Neural-network predictions:

an ML model of a learned potential run on amorphous S21Si23As8Se48 finished: density = 2.90 g/cm³
ML-r2SCAN+rVV10 run on a-Si0.86B0.14O0.26N1.11 (remark: a learned potential made the glass) finished: density = 2.86 g/cm³
ML-r2SCANh run on CdInBiSe4 in I-4, no. 82 finished: static permittivity = 16.9
ML-HSE06 with spin–orbit coupling run on GaAs/In0.125Ga0.875As0.75P0.25 heterostructure on GaAs(110) (remark: this method failed a lab check) finished: hole barrier from the first layer into the second = 0.07 eV
ML-r2SCAN+rVV10 with HSE06 band edges run on R-3 ZnPtF6(01-12) on I4/mcm SrS2(001), fit 2 finished: valence offset (film less substrate) = -3.05 eV
ML-r2SCAN+rVV10 with HSE06 band edges run on hexagonal NiAs(10-10)/trigonal CaCd2As2(0001) (remark: this method failed a lab check) finished: electron barrier = 0.86 eV
ML-r²SCAN run on a-SiO2/a-HfO2 (oxide layer: 75% Be + 25% B) (remark: a learned potential made the glass; this method failed a lab check; the HfO2 is largely crystalline) finished: threshold shift = 0.077 V
ML-r2SCAN+rVV10 run on monolayer SnS2 on Zr(0001) finished: unrelaxed work of separation = 8.72 J/m²
ML-r2SCAN+rVV10 run on C14H11N2O11La in P-1 finished: hole mass = 12.7 m_e
ML-HSE run on ZnBe3Te4 in P-43m, Hf on Zn's site (remark: further charges may be stable) finished: transition level above valence band (+1/0) = 1.46 eV
ML-r2SCAN+rVV10 run on CsCaInAs2 in Pnma, (100) surface finished: surface energy = 0.51 J/m2
ML-r2SCAN with HSE06's shift run on amorphous Zn9Se91 (remark: a learned potential made the glass; this method failed a lab check) finished: predicted Tauc gap = 1.39 eV